Within ML-r2SCAN, Ca5AuV4 [P4/mmm] is found to have an optical dielectric constant (real part, 633 nm) of -2.8. Sr3Au2As4 [C2/m] was studied in ML-r2SCAN+rVV10, where its volumetric mass density equals 7.04 g/cc. RaNi2O4 [P21/m] was studied in ML-r2SCAN+U, where its magnetic moment equals 0.042 μB per atom. Hf5Ta4Nb10Ag3 [P2_1/m] was studied in ML-r2SCAN, where its magnetic moment equals 0.000 μB per atom.